Estimates, from a fitted model

For each compound: ML-estimated formation enthalpy [eV/atom]; ML-estimated thermal conductivity k [W m⁻¹ K⁻¹]; ML-estimated mean atomic volume [Å^3]; ML-estimated rigidity modulus [GPa]
CeLu2 = -0.09 10 31.6 20
SN6 = 0.75 3.6 14.63 6.3
Ge2Hg3Sn = 0.03 16 23.3 11
RbBi2Cl7 = -1.30 0.46 28.8 8
LiSmF4 = -4.05 4.1 12.35 33
Hf3Zn2 = -0.24 16 19.14 60
Rb3TbCl6 = -2.42 0.9 34.9 7.7
AlFe2Ni2Pb = -0.16 12 14.32 46